Estimates, from a fitted model

For each compound: ML-estimated enthalpy of formation [eV/atom]; ML-estimated Debye temperature [K]
Hf5Ni3 is -0.40, 210
Gd-Ca compound GdCa is -0.05, 180
Tb-Ga compound Tb₃Ga₂ is -0.63, 230
FeIO is -1.05, 210
dysprosium antimonide DySb₂ is -0.85, 220
Rb2RuCl6 is -1.51, 150
Rb2HgCl4 is -1.64, 110
W2N is -0.18, 410
CoSe₀.₉₁₄₈S₀.₀₄₈₁ is -0.35, 280
K₂Ni₃S₃Se is -0.80, 220
Pd-Ni-Sn compound Pd₂NiSn is -0.44, 320
lanthanum hafnium fluoride LaHf₂F₁₁ is -4.13, 320
Cu-Ni compound CuNi₅ is -0.03, 440
molybdenum oxide MoO₄ is -1.35, 240
La-Ni-Sn compound LaNiSn₃ is -0.60, 230
copper oxide Cu₃O is -0.35, 290